# Machine-learning estimates for possibly hypothetical materials (not calculations)

Y2CdZnTe2Se2 in Fmm2 / ML-r2SCAN and r2SCAN+rVV10 / highest polar longitudinal frequency 230 cm-1
InSbTe in Cm / ML-r2SCAN and r2SCAN+rVV10 / highest polar longitudinal frequency 191 cm-1
BaAs6O11 in Cmcm / ML-r2SCAN+U and HSE06 / highest polar longitudinal frequency 883 cm-1
AgScW2O8 in P2/c / ML-r2SCAN / highest polar longitudinal frequency 939 cm-1
CeCrBiCl3O4F in P-1 / ML-r2SCAN / highest polar longitudinal frequency 915 cm-1
PdO6Cl2 in P-1 / ML-r2SCAN and r2SCAN+rVV10 / highest polar longitudinal frequency 1151 cm-1
Sr2GeS2Se2 in P2_1/m / ML-r2SCAN+rVV10 and r2SCAN / highest polar longitudinal frequency 409 cm-1
Ca4MnSe5 in I-4 / ML-r2SCAN+rVV10 and HSE06 / highest polar longitudinal frequency 272 cm-1